Estimates from a network trained on simulations for materials that may not exist:

Crystal & Space group & Method & Energy offset of the second conduction band from the first [eV] \\
\hline
K$_{2}$CsBiBr$_{6}$ & Pmc2$_{1}$, #26 & ML-r2SCAN+rVV10 & 0.1 \\
KHg$_{2}$InS$_{4}$ & I222, #23 & ML-r2SCAN+rVV10 & 1.6 \\
Be$_{3}$SeO$_{2}$ & C2, #5 & ML-r2SCAN & 0.9 \\
Ag$_{2}$CeNa$_{2}$S$_{4}$ & C2/m, No. 12 & ML-r2SCAN+rVV10 & 0.0 \\
NaRh$_{5}$S$_{8}$ & C2/m, #12 & ML-r2SCAN & 0.1 \\
Rb2BH5 & Pnma & ML-r2SCAN & 0.0 \\
Li$_{2}$CaNb$_{2}$O$_{7}$ & Cmcm, #63 & ML-r2SCAN & 0.1 \\
Ca$_{2}$LaCuSe$_{4}$ & Cmcm, #63 & ML-r2SCAN+rVV10 & 0.1 \\
Sn$_{2}$Yb$_{2}$O$_{7}$ & C2/m, #12 & ML-r2SCAN & 0.2 \\
Cs$_{3}$Pb$_{2}$PaS$_{6}$ & P$\bar{1}$, #2 & ML-r2SCAN+rVV10 & 0.1 \\
Tl$_{3}$Cd$_{2}$ZnF$_{9}$ & P$\bar{3}$m1, #164 & ML-r2SCAN & 0.7 \\
Ba$_{3}$(SeO$_{3}$)$_{2}$I$_{2}$ & C2/c, #15 & ML-r2SCAN & 0.1 \\
Tl2LaYTe4 & P2/m & ML-r2SCAN+rVV10 & 0.1 \\
Ac(OH)$_{2}$Br & P2$_{1}$/m, #11 & ML-r2SCAN & 0.7 \\
Ba$_{2}$LaAgSe$_{4}$ & P2/m, #10 & ML-r2SCAN+rVV10 & 0.8 \\
Y2ZrS5 & Cmcm & ML-r2SCAN+rVV10 & 0.1 \\